1. C17H18N2O2 (P2_12_12_1, no. 19): ML-r²SCAN+rVV10 elastic shear modulus 5.2 GPa
2. K3HgH5 (I4/mcm): ML-r2SCAN effective mass of electrons 0.86 m_0
3. In0.1875Al0.8125As0.3125P0.6875/Si1−xGex (x = 0.6875) grown on GaAs(001): ML-HSE06 + SOC (remark: this method failed a lab check) conduction band offset of Si0.3125Ge0.6875 with respect to In0.1875Al0.8125As0.3125P0.6875 0.06 eV
4. Sc2SiTe5 (P-1, no. 2): ML-r2SCAN effective mass of electrons 0.76 m_0
5. C7H7ClCuNO2 (P2_1/c, no. 14): ML-PBEsol+U ion-clamped dielectric constant 3.56
6. K2Cu2HfTe4 (C222), at 300 K: ML-r2SCAN κ_lat without phonon-isotope scattering 0.79 W/mK
7. V3Pt/c-BN(110): ML-r²SCAN with HSE06 band edges (remark: this method failed a lab check) Ec − EF at the interface 3.07 eV
8. CoIrRuZn (F-43m, no. 216): ML-r²SCAN, quasi-harmonic to first order r2SCAN-calculated average linear thermal expansivity at room temperature 9.4 ×10⁻⁶ K⁻¹
9. Ag(111) on Zr-ended CaZrO3(010) (orthorhombic perovskite structure): ML-r²SCAN+rVV10 (remark: this method failed a lab check) interfacial work of separation 0.90 J/m^2
10. (1 0 0)-oriented B3K2Nb2O12Tm surface (Pna2_1, no. 33): ML-r2SCAN (remark: 4f levels left out) ionisation energy 5.91 eV
11. Cs6Ge2PdS8 (C2/m, no. 12), temperature: 300 K: ML-r²SCAN+rVV10 κ_lat without phonon-isotope scattering 0.54 W/mK
12. amorphous Ge14S86: ML-r²SCAN with HSE06's shift (remark: a learned potential made the glass; this method failed a lab check) estimated Tauc band gap 2.45 eV
13. Pt(100)/single-layer ZrS3 contact: ML-r²SCAN+rVV10 unrelaxed W_sep 2.35 J/m^2
14. amorphous arsenic-antimony-sulfur (7 at.% As, 8 at.% Sb and 85 at.% S): an ML model of a learned potential density 2.54 g cm⁻³
15. amorphous niobium-hydrogen (96 at.% Nb and 4 at.% H, 3.118 g/cc): ML-r²SCAN+rVV10 (remark: a learned potential made the glass) Young's modulus 206 GPa
16. Mg/3C-SiC(110): ML-r2SCAN interfacial energy per unit area (γ_int) 1.70 J/m^2